Surrogate-model predictions

interface between Nb3Ga2 and gallium phosphide (100) | ML-r²SCAN | interface energy: 0.75 J/m²
interface between Zr3Si2 and diamond(111) | ML-r²SCAN | interface energy: 3.18 J/m²
interface between NbPt2 and AlGaN2(0001) | ML-r²SCAN | interface energy: 1.87 J/m²
TaV2 on InGaP2(110) | ML-r²SCAN | interface energy: -0.19 J/m²